Rough figures, taken from calculations and perturbed at random.

Our approximate HSE06 estimate of the ΔE_seg (bulk Ge → interface) for S_Ge or S_Si at the Si0.5Ge0.5/Ge(001) heterointerface (1.55×10¹⁴ cm⁻²) (remark: the alloy is an ordered stand-in) is about -0.26 eV.
The table lists the approximate r2SCAN activation energy for diffusion for diffusion of Co-site Au via Co vacancies in hcp cobalt as 2.41 eV.
At the approximate r2SCAN level, the metastable triple donor level (3+/2+) above E_v for Sb on Sn's site next to a vacancy of O in rutile SnO2 (P42/mnm) is about 1.2 eV.
We consider a Ge-for-Si substitution complexed with a Si vacancy defect in low quartz (silica) (remark: Ge_Si–v_Si can rearrange into a lower defect), for which the approximate HSE06 association energy (neutral pair from neutral constituents, energy cost of separating the pair) is 0.12 eV.
We consider Bi on a lattice site complexed with In on a lattice site in diamond cubic silicon, for which the approximate HSE06 association energy (neutral pair from neutral constituents, energy cost of separating the pair) is about 1.93 eV.
For a system consisting of orthorhombic RbO (011) with a cubic Pd (100) overlayer (remark: this method failed a lab check: a barrier's change between two metals on one substrate), the approximate r2SCAN+rVV10 with HSE06 band edges n-type Schottky barrier height is about 2.81 eV.
